Tl(0001)–LiCl(001) (rock salt type) interface by ML-r²SCAN+rVV10 (remark: this method failed a lab check) => work of separation (WoS) 0.25 J/m²
Fe7Ni5P4 [#1], P and Ni on each other's sites, charge: 0 by ML-DFT-r2SCAN => energy required to interchange two atoms on nearby lattice sites 1.75 eV
Ba0.5Sr0.5Hf0.75Ti0.25O3/LaGaO3 (substrate: BaTiO3(001)) by an ML model of a dielectric-dependent hybrid + spin-orbit coupling (remark: this method failed a lab check) => conduction band discontinuity ΔE_c (positive if higher in LaGaO3) 0.98 eV
Sr2Mg16Cu [R3m], (10-11) surface by ML-DFT-r2SCAN => specific surface energy 0.73 J/m²
SrSnN2 [R-3m] by ML-DFT-HSE06 => ion-clamped dielectric constant 6.48
BaY2Te4 [#62], (1 0 0) surface by ML-r²SCAN+rVV10 => E_vac − E_VBM 4.52 eV
Cu2HfO3 [#12], (2 0 -1) surface by ML-DFT-r2SCAN => E_vac − E_VBM 4.99 eV
two-layer PdO2 by ML-r²SCAN+rVV10 (remark: this method failed a lab check) => interlayer separation energy 0.384 J/m²